SrIrP in I4₁md by ML-r2SCAN, quasi-harmonic to first order -> direction-averaged linear expansion coefficient αL(300 K) computed with the r2SCAN functional 8.9 ×10⁻⁶ K⁻¹
Zr₂Cu in I4/mcm by ML-r²SCAN -> plasma frequency 3.22 eV
double perovskite Ba₂TmNbO₆, Zr_{Tm} defect, in the growth environment that most promotes this defect by ML-r2SCAN with HSE06 band edges (remark: further charges may be stable) -> midgap formation energy -1.80 eV
BaSb2(NO4)4 in R-3 by ML-HSE -> predicted VBM–CBM gap 4.80 eV
VPd2 on BP(001) by ML-r2SCAN with HSE06 band edges (remark: this method failed a lab check) -> Ec − EF at the interface 1.28 eV
magnesium(101̄1) [P6₃/mmc]/calcium molybdate (101) [I4₁/a] interface by ML-r2SCAN+rVV10 (remark: this method failed a lab check) -> ideal work of separation (W_sep) 0.92 J/m2
BaBiVO₅ in Pbca by ML-r²SCAN -> electron effective mass 4.4 m_0
interface of Y₀.₅Bi₀.₅Al₀.₂₅In₀.₇₅O₃ with silver niobate, strained to SrTiO₃ (001) by an ML model of a dielectric-dependent hybrid + SOC (remark: this method failed a lab check) -> CBM of AgNbO₃ relative to Y₀.₅Bi₀.₅Al₀.₂₅In₀.₇₅O₃ -2.03 eV
Li3K3Ba4Ta2O12 in C2/m by ML-HSE -> predicted VBM–CBM gap 4.77 eV
zinc chloride (010) [Pna2₁]/potassium phosphide (0001) [P6₃/mmc] interface by ML-r2SCAN+rVV10 (remark: this method failed a lab check) -> ideal work of separation (W_sep) 0.76 J/m2
CaBi2Se4 in I-42m by ML-HSE -> predicted VBM–CBM gap 1.25 eV
Zr₄Ni₇P₆Ir₇Pt₂ in P3̄m1 by ML-r²SCAN -> bulk modulus B0 235 GPa